Surrogate-model predictions

estimated r2SCAN+rVV10 run on TbAs(100)/SiC(100) [F4̄3m] interface (remark: this method failed a lab check: work of separation) finished: separation work = 2.71 J m⁻²
estimated r2SCAN+rVV10 run on Co₂Si(100)/TaC(100) interface finished: separation work = 4.35 J m⁻²
estimated r2SCAN+rVV10 run on PdAs₂(110)/Nb₃Au(110) interface finished: separation work = 3.54 J m⁻²
estimated r2SCAN+rVV10 run on BaNiO₃(112̄0)/BaTe(100) interface finished: separation work = 0.75 J m⁻²
estimated r2SCAN+rVV10 run on Nb(110)/Ag(111) interface finished: separation work = 2.9 J m⁻²
estimated r2SCAN+rVV10 run on CoSi₂(111)/MgCl₂(0001) interface (remark: this method failed a lab check: work of separation) finished: separation work = 0.29 J m⁻²
estimated r2SCAN+rVV10 run on Ir₂P(100)/ScPO₄(110) interface (remark: this method failed a lab check: work of separation) finished: separation work = 1.02 J m⁻²
estimated r2SCAN+rVV10 run on NiS(022̄1)/HgCdTe₂(100) [zincblende (110)] interface (remark: this method failed a lab check: work of separation) finished: separation work = 0.51 J m⁻²